| formula | symmetry | theory | remark | result |
|---|---|---|---|---|
| Al12Cu5Sb3Pd8 | Cm | ML-r2SCAN | - | plasma frequency 4.45 eV |
| amorphous 67.5SiO2-17.9P2O5-14.6B2O3 (mol%) | - | ML-r2SCAN with HSE06's shift | a learned potential made the glass; this method failed a lab check | predicted optical band gap (Tauc) 7.80 eV |